Output of a DFT surrogate for materials that may not exist (not first-principles results).

Calculations on glassy ITZO (Sn:In:Zn = 44:29:27) with ML-r2SCAN+rVV10 (remark: a learned potential made the glass) yield a mean coordination of the cations of 5.4.

Calculations on amorphous W44Zn39P9Si8 oxide with ML-r2SCAN+rVV10 (remark: a learned potential made the glass) yield a mean coordination of the cations of 4.6.

Calculations on glassy titanium silicon gallium oxide (Ti$_{0.82}$Si$_{0.12}$Ga$_{0.06}$O$_{1.97}$) with ML-r2SCAN+rVV10 (remark: a learned potential made the glass) yield a mean coordination of the cations of 5.3.

Calculations on glassy aluminum scandium titanium tantalum oxide (Sc/(Al+Sc+Ti+Ta) = 0.31, Ti/(Al+Sc+Ti+Ta) = 0.1, Ta/(Al+Sc+Ti+Ta) = 0.07) with ML-r2SCAN+rVV10 (remark: a learned potential made the glass) yield a mean coordination of the cations of 5.2.

Calculations on glassy zinc calcium silicon boron oxide (Ca/(Zn+Ca+Si+B) = 0.31, Si/(Zn+Ca+Si+B) = 0.21, B/(Zn+Ca+Si+B) = 0.06) with ML-r2SCAN+rVV10 (remark: a learned potential made the glass) yield a mean coordination of the cations of 4.6.

Calculations on glassy hafnium lanthanum silicon titanium oxide (La/(Hf+La+Si+Ti) = 0.34, Si/(Hf+La+Si+Ti) = 0.2, Ti/(Hf+La+Si+Ti) = 0.07) with ML-r2SCAN+rVV10 (remark: a learned potential made the glass) yield a mean coordination of the cations of 6.1.

Calculations on amorphous Mo79Zr21 oxide with ML-r2SCAN+rVV10 (remark: a learned potential made the glass) yield a mean coordination of the cations of 5.3.

Calculations on glassy tantalum barium hafnium oxide (Ba/(Ta+Ba+Hf) = 0.19, Hf/(Ta+Ba+Hf) = 0.16) with ML-r2SCAN+rVV10 (remark: a learned potential made the glass) yield a mean coordination of the cations of 6.3.

With ML-r2SCAN+rVV10, we obtain for glassy NbBCaON (27.1 at.% Nb, 2.6 at.% B, 2.6 at.% Ca, 54.9 at.% O and 12.9 at.% N) (remark: a learned potential made the glass) a mean coordination of the cations of 5.4.

With ML-r2SCAN+rVV10, we obtain for glassy Sn-Si-Hf-O (cation ratio Sn:Si:Hf = 56:25:19) (remark: a learned potential made the glass) a mean coordination of the cations of 5.4.

With ML-r2SCAN+rVV10, we obtain for amorphous Si57B22Ta13Ca8 oxynitride with 47% N (remark: a learned potential made the glass) a mean coordination of the cations of 4.1.

Calculations on amorphous Ti66Ta19Sc8Zr7 oxide with ML-r2SCAN+rVV10 (remark: a learned potential made the glass) yield a mean coordination of the cations of 5.8.

Calculations on amorphous Cu60Al21Zr19 oxide with ML-r2SCAN+rVV10 (remark: a learned potential made the glass) yield a mean coordination of the cations of 4.9.

Calculations on amorphous Ba63Se37 oxynitride with 6% N with ML-r2SCAN+rVV10 (remark: a learned potential made the glass) yield a mean coordination of the cations of 5.7.

With ML-r2SCAN+rVV10, we obtain for amorphous Si81Fe19 oxynitride with 84% N (remark: a learned potential made the glass) a mean coordination of the cations of 4.2.

Calculations on glassy niobium silicon zirconium oxide (Si/(Nb+Si+Zr) = 0.33, Zr/(Nb+Si+Zr) = 0.25) with ML-r2SCAN+rVV10 (remark: a learned potential made the glass) yield a mean coordination of the cations of 5.1.

With ML-r2SCAN+rVV10, we obtain for amorphous Hf88La9Zr3 oxide (remark: a learned potential made the glass) a mean coordination of the cations of 6.5.

With ML-r2SCAN+rVV10, we obtain for amorphous Ni54Fe46 oxide (remark: a learned potential made the glass) a mean coordination of the cations of 4.8.

With ML-r2SCAN+rVV10, we obtain for glassy IGTO (In:Sn:Ga = 90:6:4) (remark: a learned potential made the glass) a mean coordination of the cations of 5.6.

Calculations on glassy ZnBON (29 at.% Zn, 18.5 at.% B, 44.1 at.% O and 8.4 at.% N) with ML-r2SCAN+rVV10 (remark: a learned potential made the glass) yield a mean coordination of the cations of 3.8.

Calculations on glassy silicon lutetium titanium oxide (Si$_{0.77}$Lu$_{0.15}$Ti$_{0.08}$O$_{1.925}$) with ML-r2SCAN+rVV10 (remark: a learned potential made the glass) yield a mean coordination of the cations of 4.3.

With ML-r2SCAN+rVV10, we obtain for amorphous Y52Al48 oxide (remark: a learned potential made the glass) a mean coordination of the cations of 5.4.

Calculations on glassy YSiON (19.1 at.% Y, 19.1 at.% Si, 51.9 at.% O and 9.9 at.% N) with ML-r2SCAN+rVV10 (remark: a learned potential made the glass) yield a mean coordination of the cations of 5.3.

Calculations on glassy HfZrAlON (22.2 at.% Hf, 14 at.% Zr, 2.7 at.% Al, 30.6 at.% O and 30.6 at.% N) with ML-r2SCAN+rVV10 (remark: a learned potential made the glass) yield a mean coordination of the cations of 5.8.